{"formula": "HgCd₂Se₂S", "sg": "Cmc2₁", "case": "mercury-site lanthanum (La_Hg)", "xc": "ML-HSE06", "remark": "further charges may be stable", "charge-state transition level (0/1+) referenced to the VBM [eV]": 1.20}
{"formula": "pabstite (BaSnSi₃O₉)", "case": "tin-site bismuth (Bi_Sn)", "xc": "ML-r²SCAN with HSE06 band edges", "remark": "further charges may be stable", "charge-state transition level (0/1+) referenced to the VBM [eV]": 1.78}